Properties predicted by machine learning for materials that may not exist

At the ML-r2SCAN+rVV10 level, R-3m NaRhO2(10-14) on P42/mnm MgSb2O6(001) (remark: this method failed a lab check) shows a W_sep of 2.1 J/m^2.

According to ML-r2SCAN+rVV10, GeSe(100) on InTaO4(010) (remark: this method failed a lab check) has a W_sep of 0.5 J/m^2.

At the ML-r2SCAN+rVV10 level, R-3 La4Ti3O12(10-14) on Fd-3m ZnFe2O4(111) (remark: this method failed a lab check) shows a W_sep of 2.2 J/m^2.

According to ML-r2SCAN+rVV10, NiSi2(111) on CaSb2O6(10-11) (remark: this method failed a lab check) has a W_sep of 1.6 J/m^2.